Surrogate-model predictions

## molybdenum disilicide-structured MoSi2(101) covered by Ce(111)
ML-predicted r2SCAN+rVV10 results
remark: this method has passed no lab check, and failed one on pairs that react
reversible work per unit area to separate the interface into two free surfaces: 3.28 J m-2